A machine-learned model estimated all of the following values to approximate the stated functional; they are not calculations or measurements. Some random noise has been added.

For the work of separation for Mo(110) on Si-terminated FeSi-type CoSi(111) with a sheet density of 2.0e14 Si atoms per cm² where the two meet (remark: this method has passed no lab check, and failed one on pairs that react), the ML-predicted r²SCAN+rVV10 value is 4.0 J/m2.
If you need the separation energy per unit area (after relaxation, impurity kept on the side that minimizes the energy) for K2NiF4-type Sr2TiO4(001) coated with Ir(111), with 8.0 atoms of N per square nanometre at the boundary (remark: this method failed a lab check: a work of adhesion's change between two substrates), ML-predicted r²SCAN+rVV10 gives 1.1 J/m2.
The binding energy (energy cost of separating the pair) for neutral defects that ML-predicted HSE06 assigns to the Ag–O complex (Agᵢ–Oᵢ) in ferroelectric orthorhombic hafnia is about 2.9 eV.
ML-predicted HSE06 predicts the binding energy (positive if they attract) (between neutral defects) for a vacancy of In next to Ni on In's site in CuAu-I ordered InGaAs2 (P-4m2, an ordered alloy) to be about 0.10 eV.
ML-predicted HSE06 predicts the E_bind (neutral defects, positive = bound) for As on Sn's site next to interstitial B in rutile SnO2 (P42/mnm) to be 1.17 eV.
The ML-predicted HSE06 number for the binding energy of the complex (neutral defects, energy released on pairing) of the Au–Nb complex (Au(i)–Nb(Si)) in Si is 3.47 eV.
The ML-predicted r2SCAN interface segregation energy for Sc (hcp) on Ge(110) with a single C atom replacing Ge at the interface (remark: an idealized interface) is -1.63 eV.
Density functional theory with ML-predicted r²SCAN+rVV10 puts the relaxed work of separation (impurity left on the energetically preferred surface) for an interface holding Al at a dose of 1.1e15 cm^-2 between Ir(111) and B-type pentoxide-type Ta2O5(110) (remark: this method failed a lab check: a work of adhesion's change between two substrates) at 2.2 J/m2.
If ML-predicted HSE06 is used for a pair made of Bi replacing O and a Na interstitial in anatase (TiO2), the resulting complex binding energy (neutral pair from neutral constituents, energy cost of separating the pair) is 1.32 eV.
The ML-predicted HSE06 number for the attachment energy (one extra neutral interstitial joining a neutral cluster, positive if bound) of a single Na interstitial held at a monovacancy with four Si substituted in its first shell in α-germanium is 1.07 eV.
